LiGeSeTe(001) surface (C2/m); an ML model of the study of adsorption in HSE06 (starting from r2SCAN's structures); adsorption energy of CO by HSE06: -0.10 eV
Au5Bi5Fe2(311) surface (C2/m); ML-DFT-r2SCAN; adsorption energy of O by r2SCAN: 0.41 eV
PdYSb(10-10) surface (P63/mmc); an ML model of the study of adsorption in HSE06+D4 (starting from r2SCAN's structures); adsorption energy of O by HSE06+D4: -1.82 eV
In5Cu2Ba(103) surface (Immm); an ML model of the study of adsorption in HSE06 (starting from r2SCAN's structures); adsorption energy of OH by HSE06: -0.54 eV
ErTc2SiB (Cmcm), (110) surface; ML-RPBE; adsorption energy of H by RPBE: -0.75 eV
MoRe3C4(0001) surface (R-3m); ML-RPBE; adsorption energy of OH by RPBE: -0.72 eV
AlPd8Hf3(0001) surface (R3m); ML-DFT-r2SCAN; adsorption energy of H by r2SCAN: -0.57 eV
LiBi3S5 (P-1), (010) surface; an ML model of the study of adsorption in HSE06+D4 (starting from r2SCAN's structures); adsorption energy of O by HSE06+D4: 1.79 eV